Estimates, from a fitted model

For each compound: ML-estimated electron affinity [electronvolts]; ML-estimated volume per atom [Å³]; ML-estimated formation enthalpy [eV atom⁻¹]
WCs6N4 = 0.55 29.6 -0.38
SnH5CN2Cl3 = 3.41 15.35 -0.49